PbGa2O4 (space group Pnma), Tm on Ga's site, in the growth that favours it most by ML-r2SCAN with HSE06 band edges (remark: further charges may be stable) -> formation energy with Fermi level in mid gap 1.1 eV